Surrogate-model predictions

## Y3Al5O12 (space group Ia-3d), C migration by the interstitial mechanism, garnet, charge +4
surrogate HSE06 results
migration barrier: 1.44 eV

## zircon-type ZrSiO4 (space group I41/amd, no. 141), Hf_{i} migration, charge state +2
ML-predicted r²SCAN results
migration barrier: 0.51 eV

## rhombohedral YOF (space group R-3m, no. 166), Ar_{i} migration, charge state 0
ML-predicted r²SCAN results
migration barrier: 1.34 eV

## zircon-type HfSiO4 (space group I41/amd, no. 141), O-vacancy-assisted migration of O-site P, charge state +1
ML-HSE06 results
migration barrier: 2.64 eV